Properties predicted by machine learning for materials that may not exist

Crystal	Space group	Theory	Remark	Result
(10-14)-oriented LuInS2 surface	R-3m	ML-r2SCAN+rVV10	-	surface energy 0.47 J/m²
a-ZrO2 with a largely disordered Ru3Mo overlayer, interfacial oxygen 4.5 nm⁻²	-	ML-r²SCAN	a learned potential made the glass; this method failed a lab check	effective work function 4.64 eV
(001)-oriented BaAs2O(BO3)2 surface	Cmcm	ML-r²SCAN	-	surface energy 0.29 J/m²
LaV4ZnBN2	P4/mmm	ML-r²SCAN	-	plasma frequency 2.43 eV